Machine-learning estimates, not calculations

formula  theory  remark  result
α-Pt$_{2}$Si(112) grown on CrB-type NiB(111)  estimated r2SCAN+rVV10  -  separation work 2.62 J/m2
cubic Mo$_{3}$Ga(111) grown on orthorhombic BaZnOS(110)  estimated r2SCAN+rVV10  this method failed a lab check: work of separation  separation work 2.79 J/m2
tetragonal Co$_{2}$B(101) grown on rhombohedral RbYS$_{2}$(10$\bar{1}$1)  estimated r2SCAN+rVV10  this method failed a lab check: work of separation  separation work 0.89 J/m2
trigonal Ta$_{2}$C(0001) grown on cubic Pd$_{13}$Te$_{3}$(111)  estimated r2SCAN+rVV10  -  separation work 4.3 J/m2
cubic Ir(100) grown on orthorhombic Pd$_{3}$S(001)  estimated r2SCAN+rVV10  -  separation work 3.56 J/m2
Im-3m Li(111) on Fm-3m ThGe(100)  estimated r2SCAN+rVV10  -  separation work 1.4 J/m2
orthorhombic LaYO$_{3}$(100) grown on cubic Cs$_{2}$PbCl$_{6}$(110)  estimated r2SCAN+rVV10  -  separation work 0.88 J/m2
trigonal Ta$_{2}$C(0001) grown on rhombohedral RbTmO$_{2}$(10$\bar{1}$1)  estimated r2SCAN+rVV10  this method failed a lab check: work of separation  separation work 0.84 J/m2
triclinic Bi$_{4}$O$_{7}$(100) grown on rhombohedral CdCl$_{2}$(0001)  estimated r2SCAN+rVV10  -  separation work 0.19 J/m2
cubic HfO$_{2}$(110) grown on orthorhombic Ag$_{2}$O$_{3}$(010)  estimated r2SCAN+rVV10  -  separation work 2.49 J/m2
tetragonal HfO$_{2}$(001) grown on orthorhombic CaH$_{2}$(001)  estimated r2SCAN+rVV10  -  separation work 1.02 J/m2
cubic InP(110) grown on pyrochlore Lu$_{2}$Sn$_{2}$O$_{7}$(110)  estimated r2SCAN+rVV10  -  separation work 0.87 J/m2
layered boron nitride-structured BN(0001) with a Ta(110) overlayer  estimated r2SCAN+rVV10  this method failed its lab check  ideal work of separation (W$_{sep}$) 0.43 J/m2
tetragonal TiSb$_{2}$(101) grown on cubic LaMg(110)  estimated r2SCAN+rVV10  -  separation work 2 J/m2
Pm-3m MgAu(110) on P21/m ZrTe3(10-1)  estimated r2SCAN+rVV10  -  separation work 1.1 J/m2
VSi$_{2}$(0001) with a Ce(001) overlayer  estimated r2SCAN+rVV10  this method has passed no lab check, and failed one on pairs that react  ideal work of separation (W$_{sep}$) 2.97 J/m2
orthorhombic HfTe$_{5}$(010) grown on cubic Mg$_{2}$Ge(111)  estimated r2SCAN+rVV10  this method failed a lab check: work of separation  separation work 0.41 J/m2
orthorhombic AlGaN$_{2}$(100) [wurtzite (11-20)] grown on tetragonal LuPO$_{4}$(110)  estimated r2SCAN+rVV10  -  separation work 1.18 J/m2
C2/m CoGe(100) on C2/m Hf2Te(100)  estimated r2SCAN+rVV10  -  separation work 2.49 J/m2
cubic RuAl(100) grown on α-Pt$_{2}$Si(100)  estimated r2SCAN+rVV10  -  separation work 4.16 J/m2
orthorhombic Sr$_{2}$Sn(001) grown on monoclinic Al$_{2}$O$_{3}$(100)  estimated r2SCAN+rVV10  -  separation work 0.57 J/m2
monoclinic Pd$_{7}$Se$_{2}$(10$\bar{1}$) grown on orthorhombic YGe(001)  estimated r2SCAN+rVV10  -  separation work 3.13 J/m2
I4/mmm Mn2Au(110) on I4/mmm MoSi2(001)  estimated r2SCAN+rVV10  -  separation work 2.8 J/m2
cubic TiN(100) grown on rock-salt TmN(100)  estimated r2SCAN+rVV10  this method failed a lab check: work of separation  separation work 1.34 J/m2